Surrogate-model predictions

## monoclinic YNbO4(010) with a tetragonal ZrSiO4(110) overlayer
ML-predicted r²SCAN+rVV10 results
work of separation per unit area: 1.02 J/m2

## Fm-3m LuS(100) on Pnma YFeO3(001)
ML-predicted r²SCAN+rVV10 results
remark: this method failed a lab check: work of separation
work of separation per unit area: 2.76 J/m2

## P4/mmm Ba2Nb5O9(001) on P42/ncm AuBr(001)
ML-predicted r²SCAN+rVV10 results
remark: this method failed a lab check: work of separation
work of separation per unit area: 0.96 J/m2

## interface between Ba(110) and B-terminated aluminium diboride-type MgB2(0001)
ML-predicted r²SCAN+rVV10 results
remark: this method has passed no lab check, and failed one on pairs that react
interface separation energy: 2.95 J/m2

## cubic PbTe(100) with a monoclinic ZnV2O6(201) overlayer
ML-predicted r²SCAN+rVV10 results
work of separation per unit area: 0.42 J/m2

## cubic BaSnO3(100) with a cubic RbH(110) overlayer
ML-predicted r²SCAN+rVV10 results
work of separation per unit area: 1.77 J/m2

## monoclinic CaAl4O7(100) with an orthorhombic Bi2TeO6(110) overlayer
ML-predicted r²SCAN+rVV10 results
work of separation per unit area: 2.4 J/m2

## P6/mmm ZrB2(10-11) on P63/mmc Zr2InN(10-10)
ML-predicted r²SCAN+rVV10 results
work of separation per unit area: 1.82 J/m2

## Pnma PtSi(100) on F-43m SiC(111)A
ML-predicted r²SCAN+rVV10 results
remark: this method failed a lab check: work of separation
work of separation per unit area: 3.93 J/m2

## Pm-3m YMg(100) on I41/a SrWO4(101)
ML-predicted r²SCAN+rVV10 results
remark: this method failed a lab check: work of separation
work of separation per unit area: 1.22 J/m2

## orthorhombic ZrGe(010) with a tetragonal Pd4S(110) overlayer
ML-predicted r²SCAN+rVV10 results
work of separation per unit area: 4.31 J/m2

## orthorhombic SrGd2O4(001) with a cubic TbZn(100) overlayer
ML-predicted r²SCAN+rVV10 results
remark: this method failed a lab check: work of separation
work of separation per unit area: 1.48 J/m2

## trigonal V6C5(0001) with a tetragonal MoO2(101) overlayer
ML-predicted r²SCAN+rVV10 results
work of separation per unit area: 3.33 J/m2

## cubic YbHg(110) with a cubic HfB12(111) overlayer
ML-predicted r²SCAN+rVV10 results
work of separation per unit area: 3.27 J/m2

## cubic GaN(110) with a cubic LiZn(110) overlayer
ML-predicted r²SCAN+rVV10 results
remark: this method failed a lab check: work of separation
work of separation per unit area: 1.78 J/m2

## orthorhombic CsO(011) with a rhombohedral BaSnF6(11-20) overlayer
ML-predicted r²SCAN+rVV10 results
work of separation per unit area: 0.42 J/m2